Formula & Symmetry & Case & Theory & Remark & Result \\
\hline
C$_{6}$H$_{11}$Br$_{2}$O$_{4}$As & C222$_{1}$ & - & ML-HSE & - & estimated E$_{g}$ 5.27 eV \\
CdAl$_{4}$As$_{4}$Se(11$\bar{2}$0) slab & R3m & from the bulk band edges & ML-HSE & - & IP 5.76 eV \\
WRe$_{3}$C$_{2}$ & P$\bar{6}$m2 & - & ML-r²SCAN & - & resistivity ρ at 300 K 15.2 uOhm cm \\
interface of LaAlO$_{3}$ with NaNb$_{0.75}$Sb$_{0.25}$O$_{3}$ on a (001) PbHfO$_{3}$ substrate & - & - & an ML model of a dielectric-dependent hybrid+SOC & this method failed a lab check & conduction band offset ΔE$_{c}$ (positive if lower in LaAlO$_{3}$) -1.88 eV \\
Ir$_{2}$Pd$_{3}$ & R$\bar{3}$m & - & ML-r²SCAN & - & Drude plasma energy ħΩ_p 6.68 eV \\
RbIn$_{2}$ThTe$_{2}$(001) slab & P4/mmm & - & ML-r²SCAN & - & work function 1.50 eV \\
amorphous B53Nb26P13Zr8 oxide & - & - & ML-r²SCAN+rVV10 & a learned potential made the glass & tensile modulus 51.6 GPa \\
carbon & P6$_{3}$/mmc & dilute Si impurity & ML-r²SCAN+rVV10 & - & solution enthalpy referenced to the pure solute element 4.62 eV \\
sodium aluminium hydride & Pnma & - & ML-r²SCAN+rVV10 & - & incompressibility 17.3 GPa \\
amorphous Si76B20Sr4 oxide & - & - & ML-r²SCAN & a learned potential made the glass & static dielectric constant ε$_{0}$ 4.16 \\
PtSe$_{2}$ monolayer in contact with Ru (10$\bar{1}$0) & - & - & ML-r²SCAN+rVV10 & - & unrelaxed work of adhesion 2.58 J/m² \\
SrGa12Sn2S21 & Pmn21 & (010) surface, from the bulk band edges & ML-r²SCAN+rVV10 & - & IP 6.13 eV \\
BaCaTe$_{2}$ & P$\bar{3}$m1 & - & ML-HSE & - & estimated E$_{g}$ 2.10 eV \\
interface of In$_{0.75}$Ga$_{0.25}$As with In$_{0.3125}$Al$_{0.375}$Ga$_{0.3125}$As on a (001) InP substrate & - & - & ML-HSE06+SOC & this method failed a lab check & conduction band offset ΔE$_{c}$ (positive if lower in In$_{0.75}$Ga$_{0.25}$As) 0.54 eV \\
Bi$_{2}$Te$_{3}$ monolayer in contact with In (001) & - & - & ML-r²SCAN+rVV10 with HSE06 band edges & this method failed a lab check & n-type Schottky barrier height -0.75 eV \\
glassy As$_{0.41}$La$_{0.37}$Si$_{0.18}$S$_{0.04}$ & - & - & ML-r²SCAN+rVV10 & a learned potential made the glass & tensile modulus 54 GPa \\
Cu$_{3}$GeS$_{4}$ & I$\bar{4}$2m & - & ML-r²SCAN & - & α$_{V}$/3 at room temperature 10.1 ×10⁻⁶ K⁻¹ \\
amorphous Ga15Ge2Sb83 & - & - & ML-r²SCAN+D3 & a learned potential made the glass & estimated gap without tail states 1.08 eV \\
BeCdCu$_{2}$Se$_{4}$(11$\bar{2}$1) slab & P6$_{3}$/mmc & - & ML-r²SCAN & - & work function 5.45 eV \\
Hf3Al & C2/m & - & ML-r²SCAN & - & E$_{f}$ -0.21 eV per atom \\
glassy Te$_{0.45}$S$_{0.35}$Si$_{0.2}$ & - & - & an ML model of a learned potential & - & density 3.65 g/cc \\
SrZrV2O8 & P-3m1 & (0001) surface & ML-r²SCAN & - & surface energy σ 0.59 J/m² \\
YZr2Cu3Ru & Pmmn & - & ML-r²SCAN & - & incompressibility 119 GPa \\
Cs$_{2}$NaTaSe$_{4}$ & Fddd & neutral selenium-site vacancy (VSe), Se-rich & ML-r²SCAN+rVV10 & - & formation energy E$_{f}$ 3.98 eV \\
amorphous Hf54Si21Al16Ti9 oxide & - & - & ML-r²SCAN with HSE06's shift & a learned potential made the glass; this method failed a lab check & estimated Tauc gap energy E$_{T}$ 4.44 eV \\
VSn$_{19}$CN$_{29}$H$_{10}$ & P1 & - & ML-HSE & - & estimated E$_{g}$ 1.51 eV \\
zircon-type YVO$_{4}$ (100)/orthorhombic TiSi (001) & - & - & ML-r²SCAN+rVV10 & this method failed a lab check & separation work 1.39 J/m² \\
Ga4FeIr3 & I4/mmm & neutral Ir vacancy, Ir-rich & ML-r²SCAN & - & formation energy E$_{f}$ 0.15 eV \\
glassy Ba$_{0.93}$Ca$_{0.07}$O$_{x}$ & - & - & ML-r²SCAN+rVV10 & a learned potential made the glass & density 5.38 g/cc \\
Zr$_{3}$Au on SiGe (110) & - & - & ML-r²SCAN & - & γ$_{int}$ -0.52 J/m² \\
Ag$_{2}$CdSiTe$_{4}$ & I$\bar{4}$2m & - & ML-r²SCAN & - & directionally averaged lattice thermal conductivity κ$_{l}$ at room temperature for a monoisotopic composition (Peierls–Boltzmann equation, r2SCAN) 0.93 W/(m K) \\
glassy Se$_{0.75}$As$_{0.14}$Te$_{0.11}$ & - & - & ML-r²SCAN with HSE06's shift & a learned potential made the glass; this method failed a lab check & estimated Tauc gap energy E$_{T}$ 1.21 eV \\